glassy TiSiON (21.4 at.% Ti, 16.2 at.% Si, 36.8 at.% O and 25.6 at.% N) / ML-DFT (r2SCAN) (remark: a learned potential made the glass) / static dielectric constant 17.4
Y2ZnS4 (Pnma), Ni on Zn's site / ML-r²SCAN with HSE06 band edges (remark: further charges may be stable) / transition level above valence band (+1/0) 0.52 eV
Cu4InSi (Cmcm) / ML-DFT (r2SCAN) / predicted band gap 0.00 eV
BiCuOIr (P4/nmm, tetragonal), migration of the Cu vacancy, ion charge: 1, path: the easiest / ML-r²SCAN on a learned potential's paths / migration barrier 0.75 eV